ML-DFT (r2SCAN) predicts that EuBa2O4 [#139] has a spin polarization P of the electric current of 100 %.
ML-DFT (r2SCAN) gives FeZrSi4 [#187] a spin polarization P of the electric current of 7 %.